Calculated results with some random noise added

With approximate HSE06 hybrid DFT, we obtain for Si on In's site next to Si on In's site in bixbyite In2O3 (Ia-3) a (3+/2+) thermodynamic transition level above the valence band edge of 0.39 eV.
Calculations on a Ba_Hf center in monoclinic HfO2 with approximate HSE06 hybrid DFT (remark: the host may rearrange around Ba_Hf(+1); a lower state of Ba_Hf(+1) may be missing; the host may rearrange around Ba_Hf(0)) yield a (+/0) thermodynamic transition level above the valence band edge of 0.68 eV.